Output of a DFT surrogate for real and hypothetical materials (not simulated directly):

When β-AlGaO3/β-Al1.5Ga0.5O3 on β-Ga2O3(−201) is calculated with an ML model of a dielectric-dependent hybrid + spin-orbit coupling (remark: this method failed a lab check), the VBO (β-AlGaO3 relative to β-Al1.5Ga0.5O3) is 0.2 eV.
We ran ML-r2SCAN+rVV10 on monolayer InSe on Td-MoTe2 and found that its energy per unit area to separate the interface into unrelaxed slabs is 0.2 J/m^2.
We ran ML-r²SCAN on the (011) surface of BAsO3 (space group P21/c) and found that its surface energy γ is 0.2 J/m^2.
We ran ML-r2SCAN+rVV10 on cubic YSb (100) on fcc Au (110) (remark: this method failed a lab check) and found that its work per unit area to separate the interface into two free surfaces is 1.8 J/m^2.
When InAs0.875P0.125/AlAs0.9375Sb0.0625 on Ge(110) is calculated with ML-HSE06 + spin-orbit coupling (remark: this method failed a lab check), the CBO (AlAs0.9375Sb0.0625 relative to InAs0.875P0.125) is 0.6 eV.
We ran ML-r²SCAN on ReLa on amorphous HfSiO4 (remark: a learned potential made the glass; this method failed a lab check) and found that its Φ_m,eff is 3.7 eV.
When β-In0.25Ga1.75O3/β-Al0.75Ga1.25O3 on β-Al0.75In0.25GaO3(010) is calculated with an ML model of a dielectric-dependent hybrid + spin-orbit coupling (remark: this method failed a lab check), the VBO (β-In0.25Ga1.75O3 relative to β-Al0.75Ga1.25O3) is -0.1 eV.
We ran ML-r2SCAN with HSE06 band edges on a fluorine substitutional on oxygen in Au3Li8Na11O14 (space group I4/mmm) (remark: further charges may be stable) and found that its (0/1+) defect level above the top of the valence band is 1.8 eV.
We ran ML-r²SCAN on a (1 0 1)-oriented AlBa2Ni2 surface (space group C2/c) and found that its surface energy γ is 0.5 J/m^2.
We ran ML-r2SCAN+rVV10 on strontium selenogallate (SrGa2Se4) (space group I422) (remark: without LO-TO splitting) and found that its highest phonon wavenumber at q = 0 (without LO–TO splitting) is 292 cm-1.
We ran an ML model of the study of a defect (r2SCAN, against HSE06's band edges) on Fe on In's site in InAlP2 (space group P-4m2) (remark: further charges may be stable) and found that its energy of formation of the defect with the Fermi energy at the gap centre, in the growth limit that favours it is 1.4 eV.
We ran ML-r2SCAN+rVV10 on As3Cr3Y (space group P2/c) and found that its predicted bandgap is 0.0 eV.